* Fe2BeSi (space group I4/mmm): ML-r²SCAN bulk modulus 174 GPa